Predictions of a model fitted to DFT for possibly hypothetical materials (not calculations).

ML-r²SCAN+rVV10 run on C8H22I2Si3 (space group P31m, No. 157) finished: E_f = -0.21 eV atom⁻¹
ML-HSE06+D3 run on BaNa4Sb2Pb2Se2 (space group R-3m, No. 166) finished: E_f = -0.88 eV atom⁻¹
ML-r2SCAN meta-GGA run on Ni2Ir5GeB2 (space group P4/mbm, No. 127) finished: E_f = -0.19 eV atom⁻¹
ML-r2SCAN meta-GGA run on ZnAgBSe3 (space group P321, No. 150) finished: E_f = -0.33 eV atom⁻¹
ML-r²SCAN+rVV10 run on Bi3ScSe2 (space group P4bm, No. 100) finished: E_f = -0.71 eV atom⁻¹
ML-r2SCAN meta-GGA run on Ni5Pd6Cu (space group Immm) finished: E_f = 0.02 eV atom⁻¹
ML-r2SCAN meta-GGA run on Os3Sn4O14 (space group Pmn21, No. 31) finished: E_f = -1.49 eV atom⁻¹
ML-HSEsol run on TiGaAsO6 (space group Pna21, No. 33) finished: E_f = -2.14 eV atom⁻¹
ML-r2SCAN meta-GGA run on Li2Zn3PuO6 (space group C2/m) finished: E_f = -2.12 eV atom⁻¹
ML-r2SCAN meta-GGA run on Au2Ga6ScBa7 (space group C222, No. 21) finished: E_f = -0.54 eV atom⁻¹
ML-r2SCAN meta-GGA run on NaBi3O2(PO4)2 (space group P1) finished: E_f = -1.97 eV atom⁻¹
ML-r2SCAN meta-GGA run on Cs2SeS4 (space group Pnma, No. 62) finished: E_f = -0.75 eV atom⁻¹